Estimates, from a fitted model

# ML-estimated polycrystalline bulk modulus [GPa]; ML-estimated Debye characteristic temperature [K]; ML-estimated coefficient of linear thermal expansion [10⁻⁶/K]; ML-estimated volume per atom [Å^3]
Cd$_{3}$Rh$_{4}$Sn$_{13}$ is 90 233 15.3 22
Zn3N [P63/mcm] is 87 317 18.1 13.6
KAlSb$_{2}$O$_{7}$ is 105 447 7.8 13.6
Na$_{0.8}$K$_{0.2}$Br is 19.0 204 40.8 29
Pt$_{0.6}$Au$_{0.4}$ is 235 217 10.2 15.7
SmAl4Hg12 is 65 137 23.9 21
GeW2O8 is 66 341 0.4 14.5
Ir$_{4}$Ge$_{5}$ is 178 243 10.4 15.8
Gd$_{0.82}$Dy$_{0.18}$Co$_{2}$ is 112 269 12.0 15.9
ZrNiP is 169 448 10.4 14.1
Na$_{4}$ZrO$_{4}$ is 60 441 19.1 14.7
O$_{11}$Sb$_{4}$V$_{2}$ is 43.4 320 11.6 14.2
NaCl-type DySe is 84 217 13.2 23
EuPdBi$_{0.7}$Cd$_{0.3}$ is 62 169 15.8 25
Yb3Nb3Co2H4O16 is 126 423 8.7 10.6
Rb2SBr6 is 15.7 140 40.0 32
CaCeO$_{3}$ [#62] is 119 455 9.7 14.6
InCrWO$_{6}$ is 188 485 6.6 11.2
Ag$_{0.9}$Cu$_{0.1}$P$_{2}$ is 67 294 11.7 18.8
Sr$_{3}$ZnN$_{2}$O is 77 348 13.7 18.6
KEu(CoAs)$_{4}$ [#123] is 47.4 243 19.1 18.3
LiFeGeF$_{8}$ is 37.3 381 17.2 12.2
Rb2IrO3 is 46.8 217 22.0 18.6
Ba6Ta4GeNi2O20 is 153 423 9.6 13.4
Cr$_{1.72}$Fe$_{0.28}$O$_{3}$ is 217 645 7.2 9.8